Bi3 O8 Sr1 (No. 12) by ML-r2SCAN+U → hole effective mass m_p* 2.94 m_e
monolayer Bi2Te3 on Ga(010) by ML-r2SCAN+rVV10 with HSE06 band edges (remark: this method failed a lab check) → electron Schottky barrier -0.73 eV
cubic PaN(100) contact to trigonal La2O3(0001) by ML-r2SCAN+rVV10 with HSE06 band edges (remark: this method failed a lab check) → electron Schottky barrier 0.98 eV
orthorhombic Rb2MoO4 (No. 62), T = 300 K by ML-r2SCAN → isotopically pure lattice thermal conductivity 0.61 W/m-K
junction between SrSnO3 and CaHfO3, (001) orientation, at the in-plane lattice constant of NaSbO3 by an ML model of a dielectric-dependent hybrid+SOC (remark: this method failed a lab check) → ΔE_c (CaHfO3 relative to SrSnO3) 2.27 eV
Al3 Cu1 Ni1 (No. 156) by ML-r2SCAN → average linear thermal expansion coefficient at 300 K 10.8 ppm/°C
Am2 O14 S2 Sn1 Te2 (No. 2) by ML-r2SCAN → electron effective mass m* 20.9 m_e
C2H6MnO6S (No. 70), T = 300 K by ML-r2SCAN → isotopically pure lattice thermal conductivity 1.57 W/m-K